# ML estimates for possibly hypothetical materials

| Compound | Space group | Method | Remark | Result |
|---|---|---|---|---|
| CuSi2O5 | Pnma, orthorhombic | ML-r2SCAN+U | - | average linear thermal expansion coefficient at room temperature 8.0 ppm/°C |
| Sn-terminated 211 MAX-structured Zr2SnC(0001)–W(110) interface | - | ML-r2SCAN+rVV10 | this method failed a lab check | interfacial work of separation 3.63 J/m² |
| Cu2HgSiSe4(110) [Pmn21]/Cu2ZnSnS4(100) [I-4] interface | - | ML-r2SCAN+rVV10 with HSE06 band edges | - | valence band offset Ev(Cu2HgSiSe4) − Ev(Cu2ZnSnS4) 0.30 eV |
| KTaO3–SrZrO3 heterointerface, coherently strained to (001)-oriented SrTiO3 | - | an ML model of a dielectric-dependent hybrid with spin–orbit coupling | this method failed a lab check | conduction band offset Ec(SrZrO3) − Ec(KTaO3) 1.93 eV |